{"formula": "MgIn2Sn5", "sg": "#44", "case": "(0 1 0) facet", "xc": "ML-RPBE", "adsorption energy of N by RPBE [eV]": 0.90}
{"formula": "CuAs2O6", "sg": "#2", "case": "Cu diffusion via vacancies, ion charge: 2, path: the easiest", "xc": "ML-HSE06 on a learned potential's paths", "migration barrier [eV]": 1.53}
{"formula": "amorphous Si21Ge5Ga53Te21", "xc": "ML-r2SCAN+D3", "remark": "a learned potential made the glass", "formation energy [eV/atom]": -0.20}
{"formula": "CeOs2Si2", "sg": "#139", "xc": "ML-r2SCAN", "estimated band gap [eV]": 0.00}
{"formula": "interface of Sr0.5Pb0.5Zr0.25Ti0.75O3 with SrZrxSn1−xO3 (x = 0.5) grown on Sr0.5Pb0.5Zr0.25Ti0.75O3(001)", "xc": "an ML model of a dielectric-dependent hybrid with spin–orbit coupling", "remark": "this method failed a lab check", "electron barrier from the first layer into the second [eV]": 2.65}
{"formula": "interface of Al0.125Ga0.875As0.5625Sb0.4375 with InxGa1−xP (x = 0.625) grown on InP(001)", "xc": "ML-HSE06 with spin–orbit coupling", "remark": "this method failed a lab check", "hole barrier from the first layer into the second [eV]": 0.60}
{"formula": "Ba2Mg4In3Al", "sg": "P-4m2", "xc": "ML-r2SCAN", "formation energy [eV per atom]": -0.32}
{"formula": "a-Hf0.9Ti0.1O2 on an AlGaAs2 substrate", "xc": "ML-r2SCAN with hybrid band edges", "remark": "a learned potential made the glass; this method failed a lab check", "electron barrier [eV]": 0.96}